formula & symmetry & theory & phonon band center [1/cm] \\
\hline
Au5 La1 Pt1 Sc7 Sn2 & P-3m1 & ML-r2SCAN meta-GGA & 125 \\
B3 W1 & P-6m2 & ML-r2SCAN meta-GGA & 549 \\
Ge9 In12 O30 Sc2 & Immm & ML-r2SCAN meta-GGA & 309 \\
Sr2CdCo2Sn2Se7 & I-42m & ML-r²SCAN+rVV10 & 122 \\
SrMgSSe & Cm & ML-r²SCAN+rVV10 & 176 \\
Al4 Fe6 O15 & Pmm2 & ML-r2SCAN meta-GGA & 412 \\
Cr1 Ga2 In1 S6 & C2/c & ML-r2SCAN meta-GGA & 221 \\
Ir2 Sc2 Zn1 & P4/mbm & ML-r2SCAN meta-GGA & 150 \\
As4 Cr3 Ge6 O24 & P3 & ML-r²SCAN+U & 431 \\
Ag2 Ca1 La1 Sr1 & P4/mbm & ML-r2SCAN meta-GGA & 87 \\
Ba1 S3 Zn2 & Fdd2 & ML-r2SCAN meta-GGA & 178 \\
Br6 Ga2 Sn1 & R3 & ML-r²SCAN+rVV10 & 112 \\
Al1 Ga1 Se2 Te1 & P-3 & ML-r²SCAN+rVV10 & 167 \\
Co1 Cs2 F6 Na1 & Immm & ML-r²SCAN+U & 210 \\
IrGa & Pm-3m & ML-r2SCAN meta-GGA & 149 \\
H2 Li1 O4 V1 & C2 & ML-r2SCAN meta-GGA & 712 \\